ML estimates (not simulated directly):

[ML-r²SCAN+rVV10 with HSE06 band edges] P63/mmc MoS2(0001) on Pnma Ca2Ge(100): CBM of MoS2 relative to Ca2Ge = -0.34 eV